Machine-learning estimates, not calculations

F-43m ScPtSb(110) on top of I41/amd yttrium phosphate (100) by ML-predicted r²SCAN+rVV10 → work of interfacial separation 1.33 J/m²
Pnma nickel monosilicide (001) on top of Pm-3m HfRu(100) by ML-predicted r²SCAN+rVV10 → work of interfacial separation 4.4 J/m²
P-3m1 titanium ditelluride (0001) on top of Cmmm Ta5B6(010) by ML-predicted r²SCAN+rVV10 → work of interfacial separation 1.05 J/m²
I4/mmm HfH2(101) on C2/m BiS2(110) by ML-predicted r²SCAN+rVV10 (remark: this method failed a lab check: work of separation) → work of interfacial separation 1.56 J/m²
P6222 niobium digermanide (10-11) on top of P63/mmc chromium aluminum carbide (0001) by ML-predicted r²SCAN+rVV10 → work of interfacial separation 4.1 J/m²
Fm-3m aluminum(100) on top of P63/mmc SrCuAs(11-20) by ML-predicted r²SCAN+rVV10 (remark: this method failed a lab check: work of separation) → work of interfacial separation 1.35 J/m²
Fm-3m Al(100) on I4/mmm XeF2(101) by ML-predicted r²SCAN+rVV10 (remark: this method failed a lab check: work of separation) → work of interfacial separation 3.36 J/m²
silver(111)/Sr-terminated cubic perovskite-structured strontium molybdate(IV) (001) interface by ML-predicted r²SCAN+rVV10 (remark: this method has passed no lab check, and failed one on pairs that react) → work of separation (WoS) 1.06 J/m²